At the ML-r2SCAN+rVV10 level, Pbcn MgNb2O6(100) on Pnma Ni2Si(001) (remark: this method failed a lab check) shows a work of separation of 1.68 J m-2.

At the ML-r2SCAN level, a dilute solid solution of aluminum in Sn (#141) shows an E_sol relative to the pure solute element of 0.38 eV.

At the ML-r2SCAN+rVV10 with HSE06 band edges level, Fm-3m nickel(100) on a Fm-3m magnesium oxide (100) substrate (remark: this method failed a lab check) shows a Schottky barrier height for electrons of 3.22 eV.

According to ML-r2SCAN+rVV10 with HSE06 band edges, Ia-3 Dy2O3(110) on I41/amd YVO4(100) (remark: 4f levels left out) has a VBO (film relative to the substrate) of 1.13 eV.

According to ML-HSE06, Al(Si) in Ca2Si5N8 (#2) (remark: further charges may be stable) has a transition level ε(0/-) measured from the VBM of 0.71 eV.

At the ML-r2SCAN level, Ga3CoNi2Sn3Ru (#123) shows a predicted energy band gap of 0.00 eV.

At the ML-r2SCAN level, a (110) slab of Ir5Cr3 (#140) shows a surface energy per unit area of 2.80 J m-2.

According to ML-r2SCAN+rVV10, a (101) slab of Na2ScAlS4 (#10) has a surface energy per unit area of 0.58 J m-2.

According to ML-r2SCAN with HSE06 band edges, Cu(V) in RbU2V2CuGeO14 (#14) (in the growth that favours it most) (remark: further charges may be stable) has a formation energy for E_F in the middle of the band gap of 2.07 eV.

According to ML-r2SCAN and HSE06, Bi(TeO3)Cl (#62) has an ε_∞ of 4.21.

At the ML-r2SCAN and HSE06 level, MnRh2S4 (#227) shows an ε(0) of 11.4.

At the ML-r2SCAN+rVV10 level, Na3TlO2 (#59) shows an enthalpy of formation of -1.22 eV/atom.